Estimated by a model fitted to DFT

We ran surrogate HSE06 on a Si atom occupying an Al lattice site adjacent to Cu in an interstitial position (Si_Al–Cu_i) in alpha-Al2O3 in R-3c, no. 167 (remark: shallow levels aren't counted) and found that its transition level above valence band (0/-2) is 7.22 eV.

We ran estimated HSE06 on Ca on Sn's site next to Sr on Sn's site in rutile SnO2 in P42/mnm (remark: shallow levels aren't counted) and found that its transition level above valence band (+1/0) is 0.26 eV.